MnAsSe in Pmn21; ML-DFT-r2SCAN; elastic shear modulus 32.5 GPa
Sr6Re6AlSi5 in P-62m; ML-DFT-r2SCAN; elastic shear modulus 39.7 GPa
CaTaTe3 in P2_1; ML-DFT-r2SCAN; elastic shear modulus 19.4 GPa
SrBa2SnTe4 in P4/mmm; ML-r2SCAN+rVV10; elastic shear modulus 20.3 GPa